Estimates, from a fitted model

# ML-estimated formation enthalpy [eV/at.]; ML-estimated bulk modulus B [GPa]; ML-estimated volume per atom V₀ [Å³]; ML-estimated Debye θ [K]; ML-estimated thermal conductivity [W/(m K)]
Li1.5In0.5, -0.24 25.7 18.6 260 42.7
HoKH4 (Fm-3m, cubic), -0.50 30.5 14.7 320 3.51
GdS13, -0.38 14.4 26 200 1.44
Ca2Y (P6_3/mmc, hexagonal), -0.01 25.8 39 240 15.0
Cu6Se4S9, -0.14 69 18.1 300 10.0
BaNi(CO3)2, -2.0 72 12.0 390 2.73
MoH3 (R-3c, rhombohedral), 0.12 121 6.7 590 36.4
H2Ta, -0.16 185 7.8 390 38.7
BiS0.82Te0.18I, -0.37 23.1 31 130 0.61
CaAl4, -0.23 61 21 360 35.6
YbIO (R-3m, rhombohedral), -2.8 41.6 23 190 2.67
CaIn2Br8, -1.4 13.3 33 130 0.59
Cu17La2, -0.09 104 14.4 300 44.4
Se7Ni3, -0.32 82 18.1 300 3.94
Zn4Eu3, -0.34 34.8 26 190 10.4
AgNb2YO7, -2.8 136 12.7 400 1.32
PNi5, -0.30 206 10.9 410 20.2
MnPr2N3, -1.4 143 14.4 390 3.95
VHF6, -2.5 8.0 12.9 250 2.03
TaBaN2, -1.3 123 16.5 290 9.7
ReAgTe4, -0.09 41.8 27 160 1.11
Ir3Cd2, 0.07 186 16.5 250 24.8
AsF3, -2.2 9.1 16.5 190 1.29
Pd2Gd, -0.9 122 18.4 230 16.8
ErCl3O9, -0.71 28.8 14.6 260 1.77
TiNa6I2O12, -1.7 58 12.8 400 1.44
Fe2O6, -0.80 15.6 14.0 260 5.6
FeCaSiO4F, -2.9 118 11.5 570 4.58
MnSe0.1S0.9O4, -1.8 63 12.5 450 2.37
IF, -0.9 11.7 25 140 1.21
ZrRb2O3, -2.8 51 19.7 280 1.56
AlLiF4, -3.7 77 10.3 600 7.0